Surrogate-model predictions for materials that may not exist:

[ML-r²SCAN with HSE06 band edges] Fe3Si/SiGe (110) (remark: this method failed a lab check): Schottky barrier height for electrons = 0.59 eV